Values estimated by a neural network for materials that may not exist (not calculations)

[ML-r²SCAN+rVV10] amorphous Ge21Te42Se21S16 (at.%) (remark: a learned potential made the glass): mean coordination = 2
[ML-r²SCAN+rVV10] amorphous Si88N6H6 at 2.334 g/cm³ (remark: a learned potential made the glass; the potential biases the coordination): mean coordination = 4